Estimates, from a fitted model

Datasheet — AgAl₅S₈
ML-estimated effective mass of electrons ........ 0.44 m0